Values estimated by a neural network for possibly hypothetical materials (not first-principles results).

compound & symmetry & case & theory & remark & result \\
\hline
CdCsN$_3$O$_6$ & #146 & - & ML-r2SCAN & - & static dielectric constant ε$_0$ 6.51 \\
GaMn$_{15}$Zn$_{16}$ & #225 & (100) face & ML-r2SCAN & - & surface energy per unit area 1.47 J/m² \\
Cu$_2$H$_4$Sr & #139 & (101) face & ML-RPBE & - & E$_{ads}$(H) from RPBE 0.22 eV \\
KAlZn5Hg2Se9 & Cm & - & ML-r2SCAN & - & electronic dielectric constant 6.60 \\
Na7Ta8O24 & R3m & neutral O vacancy, O-rich & ML-r2SCAN & - & defect formation energy -0.12 eV \\
Fm-3m HfN(100) on I4/mmm Ba2HfS4(110) & - & - & ML-r2SCAN+rVV10 with HSE06 band edges & this method failed a lab check & n-type SBH -0.49 eV \\
Cr$_4$MnSe$_8$Zn & #216 & - & ML-r2SCAN & - & bulk modulus B$_0$ 76 GPa \\
FrAg(NO3)2 & C2/m & - & ML-r2SCAN & - & effective mass of a hole (m*$_h$) 9.9 m_e \\
CoInO$_{17}$P$_3$Ti$_4$ & #167 & O diffusion via vacancies, ion charge: -2, path: the easiest & ML-r2SCAN on a learned potential's paths & - & activation barrier for hopping 0.85 eV \\
Bi$_{14}$Ca$_7$Sb$_2$Sc$_{10}$ & #220 & - & ML-r2SCAN & - & bulk modulus B$_0$ 48.2 GPa \\
Co$_4$HfYb & #216 & - & ML-r2SCAN, quasi-harmonic to first order & - & α$_V$/3 at 300 K (r2SCAN) 13.0 ×10⁻⁶ K⁻¹ \\
O$_{11}$Ti$_5$Tl$_2$ & #11 & (10-2) face & ML-r2SCAN+U & - & IP 6.18 eV \\